Rough figures, taken from calculations and perturbed at random

Within approximate HSE06, Fe$_{i}$ diffusion in HfO$_2$ (hafnium dioxide) (space group P2$_1$/c) (monoclinic, q = 0, unpaired electrons: 2) is found to have a migration barrier in the (1 0 0) plane of 2.21 eV.